## Ba9Ge3N2 (P-3m1, #164)
ML-HSE06 results
predicted energy band gap: 0.00 eV

## RhLa2CN2 (Immm, #71)
ML-HSE06 results
predicted energy band gap: 0.00 eV

## Sr4Si3SnP8 (I-4, #82)
ML-HSE06 results
predicted energy band gap: 1.88 eV

## Rb2AcNpO6 (Fm-3m)
ML-DD-r2SCANH with spin-orbit coupling results
predicted energy band gap: 4.05 eV

## CuLuSe2 (P-1, #2)
ML-HSE06 results
predicted energy band gap: 1.89 eV

## Ti2Ge2Se3O3 (Immm)
ML-HSE06 results
predicted energy band gap: 0.19 eV

## Ga5Ba3AgSe10Cl2 (P2_1/c, #14)
ML-HSE06 results
predicted energy band gap: 2.79 eV

## Be4Ca3I14 (P4/nmm, #129)
ML-HSE06 results
predicted energy band gap: 4.31 eV

## ordered Bi2Se0.75S2.25 (P-1, #2)
ML-DD-RSH-CAM with spin-orbit coupling results
predicted energy band gap: 1.04 eV

## BeMgO2 (Pna2_1, #33)
an ML model of an optimally tuned hybrid results
predicted energy band gap: 8.43 eV

## AlMg2SbN4 (Pna2_1, #33)
ML-DD-r2SCANH with spin-orbit coupling results
predicted energy band gap: 4.00 eV

## LiTeSbI (P21/c)
an ML model of an optimally tuned hybrid with spin-orbit coupling results
predicted energy band gap: 1.39 eV